Machine-learning estimates, not calculations

- alpha-quartz SiO2, substitutional Mg impurity at the Si site next to a substitutional Sc impurity at the Si site: surrogate HSE06 binding energy (Mg_Si[+1] + Sc_Si[0] ⇌ (Mg_Si–Sc_Si)[+1], energy cost of separating the pair) 2.01 eV
- ZrSiO4 [I41/amd], S on O's site next to interstitial N: ML-estimated HSE06 binding energy (S_O[0] + N_i[−1] ⇌ (S_O–N_i)[−1], energy cost of separating the pair) 0.25 eV
- hexagonal La2O3 [P-3m1], substitutional Al impurity at the La site next to a substitutional C impurity at the O site: ML-estimated HSE06 binding energy (neutral pair from neutral constituents, energy cost of separating the pair) 1 eV
- m-HfO2, substitutional Ta impurity at the Hf site next to C at an interstitial site: surrogate HSE06 binding energy (Ta_Hf[+1] + C_i[0] ⇌ (Ta_Hf–C_i)[+1], energy cost of separating the pair) 0.36 eV
- α-Al2O3 [R-3c], substitutional Ca impurity at the Al site next to a substitutional Li impurity at the Al site: surrogate HSE06 binding energy (Ca_Al[0] + Li_Al[+1] ⇌ (Ca_Al–Li_Al)[+1], energy cost of separating the pair) 1.4 eV
- zinc-blende GaAs [F-43m], interstitial Be next to interstitial O: ML-predicted HSE06 binding energy (Be_i[+2] + O_i[0] ⇌ (Be_i–O_i)[+2], energy cost of separating the pair) 0.4 eV
- cubic BAs [F-43m], Be on B's site next to Sc on B's site: ML-predicted HSE06 (remark: shallow levels aren't counted) acceptor level (−1/0) above Ev 0.23 eV
- ceria (CeO2), substitutional Ga impurity at the O site next to a substitutional Sc impurity at the Ce site: estimated HSE06 binding energy (neutral pair from neutral constituents, energy cost of separating the pair) 2.96 eV
- BN [F-43m], Nb on B's site next to Si on B's site: estimated HSE06 binding energy (Nb_B[+1] + Si_B[+1] ⇌ (Nb_B–Si_B)[+2], energy cost of separating the pair) -0.48 eV
- β-Si3N4, substitutional As impurity at the Si site next to a substitutional Zr impurity at the Si site: ML-estimated HSE06 (remark: shallow levels aren't counted) double acceptor level (−2/−1) above Ev 4.71 eV
- anatase TiO2 [I41/amd], In on Ti's site next to Mg on Ti's site: surrogate HSE06 binding energy (In_Ti[0] + Mg_Ti[+1] ⇌ (In_Ti–Mg_Ti)[+1], energy cost of separating the pair) 0.51 eV
- CuAu-I ordered In0.5Ga0.5As, substitutional Re impurity at the Ga site next to Be at an interstitial site, modeled as an ordered alloy: estimated HSE06 binding energy (Re_Ga[0] + Be_i[+2] + e⁻ ⇌ (Re_Ga–Be_i)[+1], energy cost of separating the pair) 0.41 eV